Surrogate-model predictions for possibly hypothetical materials:

Q: What does ML-PBEsol give for the Al12Ir6Ba(11-20) surface in No. 166?
A: The surface energy γ is 1.57 J/m2.

Q: What does ML-r²SCAN give for the TaSi(112) surface in No. 67?
A: The surface energy γ is 1.89 J/m2.